Estimated by a model fitted to DFT

At the ML-HSE06 level, the manganese–nitrogen complex (Mn(i)–N(Si)) in diamond cubic Si shows a complex binding energy for neutral defects (energy cost of separating the pair) of 2.29 eV.
According to ML-estimated HSE06, the strontium–nitrogen complex (Sr(Si)–N(O)) in α-quartz SiO2 (space group P3_221, no. 154) has a complex binding energy for N(O)⁰ + Sr(Si)⁻ -> (N(O)–Sr(Si))⁻ (energy cost of separating the pair) of 1.94 eV.
At the estimated HSE06 level, C on O's site next to La on Ga's site in β-Ga2O3 (space group C2/m) shows a complex binding energy for C(O)²⁺ + La(Ga)⁰ -> (C(O)–La(Ga))²⁺ (energy cost of separating the pair) of 0.35 eV.
At the estimated HSE06 level, As on Ga's site next to a vacancy of N in wurtzite GaN (space group P63mc) shows a complex binding energy for As(Ga)⁰ + Va(N)⁰ -> (As(Ga)–Va(N))⁰ (energy cost of separating the pair) of 1.93 eV.
At the ML-estimated HSE06 level, Se on C's site next to Sn on C's site in C (space group Fd-3m) shows a complex binding energy for Se(C)⁰ + Sn(C)⁰ + e⁻ -> (Se(C)–Sn(C))⁻ (energy cost of separating the pair) of -0.94 eV.
At the ML-predicted HSE06 level, the silicon–gallium complex (Si(C)–Ga(C)) in 4H-SiC shows a complex binding energy for Ga(C)⁺ + Si(C)⁰ -> (Ga(C)–Si(C))⁺ (energy cost of separating the pair) of 0.93 eV.
According to estimated HSE06, the vacancy–iodine complex (Va(N)–I(O)) in sinoite (Si2N2O) has a complex binding energy for I(O)⁻ + Va(N)⁻ -> (I(O)–Va(N))²⁻ (energy cost of separating the pair) of 1.26 eV.
At the surrogate HSE06 level, the cobalt–nitrogen complex (Co(i)–N(P)) in zinc-blende GaP (space group F-43m, no. 216) shows a complex binding energy for N(P)⁰ + Co(i)⁻ -> (N(P)–Co(i))⁻ (energy cost of separating the pair) of 0.49 eV.